Q: What does ML-HSE06 give for monoclinic Sr2SeBr6 in P21/c, no. 14?
A: The estimated VBM–CBM gap is 3.12 eV.

Q: What does ML-HSE06 give for MnZnBe2O4 in Pc?
A: The estimated VBM–CBM gap is 3.70 eV.

Task: estimate the ML-HSE06 result for tetragonal Na5BePSeO4F8 in I4/m, no. 87.
Answer: estimated VBM–CBM gap 6.00 eV

Task: estimate the ML-HSE06 result for monoclinic PtTi2O6 in P2/m, no. 10.
Answer: estimated VBM–CBM gap 2.14 eV